Estimated by a model fitted to DFT

compound  space group  system  functional  remark  result
InGaZnO4  P2/m  Be on Zn's site next to La on Zn's site, an ordered alloy  ML-predicted HSE06  shallow levels aren't counted  transition level above valence band (+2/+1) 0.02 eV
cubic Sc2O3  Ia-3  interstitial Co next to interstitial F  ML-predicted HSE06  shallow levels aren't counted  transition level above valence band (+2/+1) 1.38 eV
anatase (titanium dioxide)  -  defect pair of Ge at the Ti position and W at the Ti position (Ge(Ti)–W(Ti))  ML-HSE06  shallow levels aren't counted  transition level above valence band (+2/+1) 3.25 eV
gallium nitride  -  defect pair of As at the Ga position and interstitial Ga (As(Ga)–Ga(i))  surrogate HSE06  shallow levels aren't counted  transition level above valence band (+3/+1) 1.79 eV
HfZrO4  Pc  B on Zr's site next to Ta on Hf's site, an ordered alloy  ML-HSE06  shallow levels aren't counted  transition level above valence band (+3/+2) 0.44 eV
orthorhombic hafnia  No. 29  defect pair of Ba at the Hf position and Nb at the Hf position (Ba(Hf)–Nb(Hf))  surrogate HSE06  shallow levels aren't counted  transition level above valence band (-2/-3) 4.88 eV
monoclinic gallium(III) oxide  -  defect pair of Fe at the Ga position and Mo at the Ga position (Fe(Ga)–Mo(Ga))  ML-predicted HSE06  shallow levels aren't counted  transition level above valence band (+1/0) 3.05 eV
quartz (silica)  No. 154  defect pair of Sr at the Si position and a Si vacancy defect (Sr(Si)–Vac(Si))  ML-estimated HSE06  shallow levels aren't counted  transition level above valence band (-1/-2) 3.57 eV
2H-tungsten diselenide  -  defect pair of Co at an interstitial site and Cu at an interstitial site (Co(i)–Cu(i))  ML-predicted HSE06  shallow levels aren't counted  transition level above valence band (+1/0) 1.07 eV
cubic carbon  No. 227  defect pair of an As substitutional and Mn at an interstitial site (As(C)–Mn(i))  estimated HSE06  shallow levels aren't counted  transition level above valence band (+3/+2) 0.86 eV
zinc blende ZnS  No. 216  defect pair of Sc at the Zn position and a S vacancy defect (Sc(Zn)–Vac(S))  surrogate HSE06  shallow levels aren't counted  transition level above valence band (+3/+1) 0.9 eV
alpha-aluminum oxide  No. 167  defect pair of Sn at the Al position and Zn at the Al position (Sn(Al)–Zn(Al))  ML-HSE06  shallow levels aren't counted  transition level above valence band (+2/+1) 0.15 eV
zinc oxide  -  defect pair of La at the Zn position and O on the Zn site (La(Zn)–O(Zn))  ML-predicted HSE06  shallow levels aren't counted  transition level above valence band (+3/+2) 0.32 eV
β-Si3N4  P63/m  C on Si's site next to interstitial K  ML-estimated HSE06  shallow levels aren't counted  transition level above valence band (+1/0) 3.14 eV
aluminum nitride  -  defect pair of La at the Al position and Y at the Al position (La(Al)–Y(Al))  surrogate HSE06  shallow levels aren't counted  transition level above valence band (+1/0) 0.58 eV
indium phosphide  -  defect pair of As at the P position and C at an interstitial site (As(P)–C(i))  ML-HSE06  shallow levels aren't counted  transition level above valence band (+1/0) 0.61 eV
ZrSiO4  I41/amd  vacancy of O next to interstitial Fe  estimated HSE06  shallow levels aren't counted  transition level above valence band (+3/+2) 2.54 eV
m-zirconium dioxide  -  defect pair of La at the Zr position and Na at the Zr position (La(Zr)–Na(Zr))  ML-HSE06  shallow levels aren't counted  transition level above valence band (+1/0) 0.63 eV
C-type O3Y2  -  N interstitial neighboring a Mn-on-Y substitution  estimated HSE06  shallow levels aren't counted  transition level above valence band (-1/-2) 3.38 eV
zinc blende Si0.5Ge0.5  -  defect pair of B at the Ge position and N at the Si position (B(Ge)–N(Si)), compositionally ordered alloy  ML-estimated HSE06  shallow levels aren't counted  transition level above valence band (0/-1) 0.67 eV
gallium arsenide  -  defect pair of Cl at the As position and Sr at the Ga position (Cl(As)–Sr(Ga))  estimated HSE06  shallow levels aren't counted  transition level above valence band (+1/-1) 1.24 eV
zinc telluride  -  defect pair of W at the Zn position and Be at an interstitial site (W(Zn)–Be(i))  estimated HSE06  shallow levels aren't counted  transition level above valence band (+2/+1) 1.25 eV
hexagonal lanthana  -  defect pair of Al at the La position and Na at the La position (Al(La)–Na(La))  ML-HSE06  shallow levels aren't counted  transition level above valence band (0/-2) 1.28 eV
cubic boron arsenide  -  defect pair of P at the B position and a B vacancy defect (P(B)–Vac(B))  ML-predicted HSE06  shallow levels aren't counted  transition level above valence band (0/-1) 0.86 eV
gallium phosphide  -  defect pair of C at the P position and Zn at the Ga position (C(P)–Zn(Ga))  estimated HSE06  shallow levels aren't counted  transition level above valence band (-1/-2) 0.34 eV
zircon-type hafnium silicate  -  defect pair of La at the Hf position and Mn at the Si position (La(Hf)–Mn(Si))  surrogate HSE06  shallow levels aren't counted  transition level above valence band (+1/0) 1.04 eV
gallium antimonide  -  defect pair of Ga on the Sb site and Ti at the Ga position (Ga(Sb)–Ti(Ga))  ML-HSE06  shallow levels aren't counted  transition level above valence band (0/-1) 0.03 eV
2H-tungsten disulfide  No. 194  defect pair of Cl at the S position and Fe at the W position (Cl(S)–Fe(W))  ML-estimated HSE06  shallow levels aren't counted  transition level above valence band (+1/-1) 0.35 eV
BN  F-43m  Ge on B's site next to O on N's site  ML-estimated HSE06  shallow levels aren't counted  transition level above valence band (+1/0) 3.29 eV
CuAu-I ordered In0.5Ga0.5As  -  defect pair of Al at the In position and Li at the In position (Al(In)–Li(In)), compositionally ordered alloy  ML-predicted HSE06  shallow levels aren't counted  transition level above valence band (0/-1) 0.03 eV
rutile germania  No. 136  defect pair of Cl at the O position and Fe at an interstitial site (Cl(O)–Fe(i))  ML-predicted HSE06  shallow levels aren't counted  transition level above valence band (+4/+3) 0.3 eV